A fitted model's guesses for real and hypothetical materials (not first-principles results)

Formula  Symmetry  Theory  Remark  top zone-centre optical mode [cm^-1]
BaGd2S4  Pnma  ML-r2SCAN+rVV10  without LO-TO splitting  324